Calculated results with some random noise added

We ran approximate HSE06 on La at an Al site paired with a vacant O site in α-Al2O3 and found that its ε(+1/0) above the valence band maximum is 4.85 eV.

We ran approximate HSE06 on a Be_Al substitution next to Zn replacing an Al atom in wurtzite AlN and found that its energy of the 0/-1 transition above the valence band top is 0.76 eV.

When Zn on Sn's site next to a vacancy of O in rutile SnO2 is calculated with approximate HSE06, the +1/0 ionization level above the VBM is 1.22 eV.

When Sb on Ge's site next to interstitial H in rutile GeO2 [P42/mnm] is calculated with approximate HSE06 (remark: at or just beyond a band edge in HSE06), the +2/0 level relative to the VBM is 3.41 eV.

When a nearest-neighbor pair of Ti replacing a Hf atom and Lu in place of one Hf atom in monoclinic HfO2 is calculated with approximate HSE06, the transition level above valence band (-1/-2) is 4.05 eV.

When the Ga-on-In substitution directly beside an interstitial O atom in bixbyite In2O3 is calculated with approximate HSE06, the transition level above valence band (+2/+1) is 0.99 eV.

We ran approximate HSE06 on a nearest-neighbor pair of a missing oxygen atom and nitrogen at an oxygen site in HfZrO4 [Pc] (an ordered alloy) (remark: a level of N_O–v_O may be missing) and found that its location of ε(-2/-3) above the valence band edge is 5.29 eV.

We ran approximate HSE06 on the Ta_Zr substitutional defect with one Ge atom in place of a host Zr atom as its nearest neighbour in monoclinic ZrO2 [P21/c] and found that its +1/-1 level, VBM-referenced is 3.2 eV.